Surrogate-model predictions

hafnium disilicide (001) with a Gd2BiO2(101) overlayer by surrogate r²SCAN+rVV10 => work of separation 1.48 J/m²
P4/mmm MnGa(001) on Pnma Cr3C2(001) by surrogate r²SCAN+rVV10 => work of separation 5 J/m²
film of cerium(001) on tungsten carbide-type molybdenum monocarbide (10−11) by surrogate r²SCAN+rVV10 (remark: this method has passed no lab check, and failed one on pairs that react) => work of separation 3.48 J/m²
Pm-3m SrHg(100) on R-3m NaYS2(10-14) by surrogate r²SCAN+rVV10 (remark: this method failed a lab check: work of separation) => work of separation 0.94 J/m²
film of sodium(110) on silicon carbide (11−20) (4H type) by surrogate r²SCAN+rVV10 (remark: this method failed its lab check) => work of separation 1.23 J/m²
hexagonal cobalt(10-11) with a niobium-tin(110) overlayer by surrogate r²SCAN+rVV10 => work of separation 4.22 J/m²
strontium sulfide (100) with a diyttrium carbide (0001) overlayer by surrogate r²SCAN+rVV10 (remark: this method failed a lab check: work of separation) => work of separation 0.62 J/m²
TbHg(111) with an iron platinum (101) overlayer by surrogate r²SCAN+rVV10 => work of separation 3.09 J/m²
orthorhombic calcium stannate (001) with a niobium carbide (100) overlayer by surrogate r²SCAN+rVV10 (remark: this method failed a lab check: work of separation) => work of separation 1.83 J/m²
Ta3Al2C(110) with a vanadium dihydride (110) overlayer by surrogate r²SCAN+rVV10 => work of separation 3.45 J/m²
C2/m Al2O3(100) on I4/mmm Ba2SnO4(001) by surrogate r²SCAN+rVV10 => work of separation 0.68 J/m²
hexagonal niobium nitride (10-10) with a cobalt aluminide (110) overlayer by surrogate r²SCAN+rVV10 => work of separation 2.65 J/m²
zirconium trisulfide (001) with an aluminum nitride (11-20) overlayer by surrogate r²SCAN+rVV10 => work of separation 0.38 J/m²
GeAsSe(001) with a zinc thiogallate (100) overlayer by surrogate r²SCAN+rVV10 => work of separation 0.23 J/m²
zinc oxide (0001)A with a cobalt aluminate (111) overlayer by surrogate r²SCAN+rVV10 => work of separation 1.71 J/m²
Cmcm AgCuS(010) on P63/mmc MoS2(0001) by surrogate r²SCAN+rVV10 => work of separation 0.27 J/m²